Machine-learning estimates, not calculations

| Formula | Theory | Remark | Work of separation [J/m^2] |
|---|---|---|---|
| P-6m2 WC(10-10) on top of C2/c CaAl4O7(100) | estimated r2SCAN+rVV10 | this method failed a lab check: work of separation | 0.98 |
| Pnma YScO3(100) on top of P-4m2 Si3Ge(112) [diamond structure (110)] | estimated r2SCAN+rVV10 | - | 1.9 |
| P4_2/mnm CrO2(100) on top of F-43m ZnTe(100) | estimated r2SCAN+rVV10 | this method failed a lab check: work of separation | 0.9 |
| P63/mmc Ti2AlC(0001) on P63/mmc Zr(0001) | estimated r2SCAN+rVV10 | - | 3.89 |
| Pnma Ni2Si(001) on Pm-3m SrZrO3(110) | estimated r2SCAN+rVV10 | this method failed a lab check: work of separation | 1.64 |
| Pnma Co2Si(101) on top of P4/mmm K2PtCl4(100) | estimated r2SCAN+rVV10 | this method failed a lab check: work of separation | 0.4 |
| Zr(0001) on Mo2N(100) (anti-anatase structure) | estimated r2SCAN+rVV10 | this method has passed no lab check, and failed one on pairs that react | 4.49 |
| P63/mmc Zr2InN(0001) on Pm-3m TiTc(111) | estimated r2SCAN+rVV10 | - | 4.3 |
| Im-3m V(100) on top of Fm-3m CaSe(100) | estimated r2SCAN+rVV10 | this method failed a lab check: work of separation | 1.02 |
| Fd-3m LaMg2(111) on top of R-3c Ga2O3(01-12) | estimated r2SCAN+rVV10 | this method failed a lab check: work of separation | 2.44 |
| P4/nmm AgLaOS(001) on top of R-3m Ba2NF(10-14) | estimated r2SCAN+rVV10 | - | 1.6 |
| R-3m RbSmS2(10-14) on top of Fm-3m KI(110) | estimated r2SCAN+rVV10 | - | 0.33 |
| C2/m Ta2Te3(20-1) on top of P4/nmm ZrSiS(001) | estimated r2SCAN+rVV10 | - | 0.35 |
| P6/mmm NdGa2(10-11) on P-421m BaSe3(100) | estimated r2SCAN+rVV10 | this method failed a lab check: work of separation | 2.01 |
| P-42_1c Pd4S(001) on top of Im-3m Fe(111) | estimated r2SCAN+rVV10 | - | 3.85 |
| film of Ir(001) on NbB(111) (CrB type) | estimated r2SCAN+rVV10 | this method has passed no lab check, and failed one on pairs that react | 6.12 |
| F-43m InP(110) on P21/c Ca3WO6(001) | estimated r2SCAN+rVV10 | - | 0.93 |
| film of Mg(0001) on HfSiO4(100) (zircon type) | estimated r2SCAN+rVV10 | this method failed a lab check: a work of adhesion's change between two substrates | 0.82 |
| C2/m Ga4GeO8(20-1) on P-3m1 CaI2(0001) | estimated r2SCAN+rVV10 | - | 0.19 |
| P6/mmm LaGa2(0001) on top of Pnma Ni2Si(101) | estimated r2SCAN+rVV10 | - | 2.92 |
| Pm-3m HoHg(110) on top of I-42d CuInSe2(101) | estimated r2SCAN+rVV10 | this method failed a lab check: work of separation | 1.9 |
| film of Cu(111) on CaWO4(001) (scheelite type) | estimated r2SCAN+rVV10 | this method failed a lab check: a work of adhesion's change between two substrates | 0.53 |
| P-62m CaP(10-10) on top of P6_3mc ZnO(11-20) | estimated r2SCAN+rVV10 | - | 1.74 |
| film of AgMg(110) on MgF2(100) (rutile type) | estimated r2SCAN+rVV10 | this method failed a lab check: a work of adhesion's change between two substrates | 0.43 |
| Pm-3m LaAlO3(110) on top of P2_1/m ZrSe3(001) | estimated r2SCAN+rVV10 | - | 0.47 |
| Fd-3m TiW(111) [bcc (111)] on top of Pnma Sb2Se3(100) | estimated r2SCAN+rVV10 | this method failed a lab check: work of separation | 3.11 |
| Pm-3m ScPt3(110) on top of C2/m NbAs2(20-1) | estimated r2SCAN+rVV10 | - | 3.14 |
| P6/mmm LaCu2(0001) on P63/mmc BaAgP(11-20) | estimated r2SCAN+rVV10 | this method failed a lab check: work of separation | 1.89 |
| R-3m NaLuS2(10-14) on top of Pbam Bi2Al4O9(010) | estimated r2SCAN+rVV10 | - | 0.47 |
| R-3m Bi2Se3(0001) on top of R-3m RbHoS2(0001) | estimated r2SCAN+rVV10 | - | 0.25 |
| Fm-3m VN(100) on top of Pnnm PtGe2(101) | estimated r2SCAN+rVV10 | - | 1.38 |
| Fm-3m YP(100) on top of Im-3m Ta(110) | estimated r2SCAN+rVV10 | - | 2.71 |